orthorhombic yttrium metaphosphate (#20) by ML-r2SCAN (remark: without LO-TO splitting) → top optical phonon 1315 cm⁻¹
amorphous As45Ti14Al41 by ML-r²SCAN+rVV10 (remark: a learned potential made the glass) → density 4.2 g/cm³
RbErO2(0001) (R-3m)/ZrS2(0001) (P-3m1) stack by ML-r²SCAN+rVV10 with HSE06 band edges (remark: 4f levels left out) → valence offset (film less substrate) 0.7 eV
amorphous 53.8Al2O3–27.7GeO2–18.5SiO2 (mol%) by ML-r²SCAN with HSE06's shift (remark: a learned potential made the glass; this method failed a lab check) → predicted Tauc gap 5.0 eV